Task: estimate the ML-r2SCAN+rVV10 result for amorphous Ta–Ge–Se (70 at.% Ta, 5 at.% Ge and 25 at.% Se) (remark: a learned potential made the glass).
Answer: Young's modulus (Y) 114 GPa

Task: estimate the ML-r2SCAN+rVV10 result for amorphous Zr36Si35Hf16Al13 oxide (remark: a learned potential made the glass).
Answer: Young's modulus (Y) 106 GPa

Q: What does ML-r2SCAN+rVV10 give for amorphous TePbON (21.4 at.% Te, 19 at.% Pb, 54.8 at.% O and 4.8 at.% N) (remark: a learned potential made the glass)?
A: The Young's modulus (Y) is 30 GPa.

Q: What does ML-r2SCAN+rVV10 give for amorphous hafnium aluminum silicon oxide (Al/(Hf+Al+Si) = 0.41, Si/(Hf+Al+Si) = 0.16) (remark: a learned potential made the glass)?
A: The Young's modulus (Y) is 136 GPa.

Task: estimate the ML-r2SCAN result for amorphous La–N (51 at.% La and 49 at.% N) (remark: a learned potential made the glass; the modulus is about 15% above a fully relaxed glass's).
Answer: Young's modulus (Y) 54 GPa

Q: What does ML-r2SCAN+rVV10 give for amorphous aluminum zirconium niobium oxide (Zr/(Al+Zr+Nb) = 0.37, Nb/(Al+Zr+Nb) = 0.06) (remark: a learned potential made the glass)?
A: The Young's modulus (Y) is 144 GPa.

Task: estimate the ML-r2SCAN result for amorphous Mo–Co–Mg–P (63 at.% Mo, 12 at.% Co, 12 at.% Mg and 13 at.% P) (remark: a learned potential made the glass; the modulus is about 15% above a fully relaxed glass's).
Answer: Young's modulus (Y) 155 GPa

Q: What does ML-r2SCAN give for amorphous W–Al–Si (73 at.% W, 21 at.% Al and 6 at.% Si) (remark: a learned potential made the glass; the modulus is about 15% above a fully relaxed glass's)?
A: The Young's modulus (Y) is 214 GPa.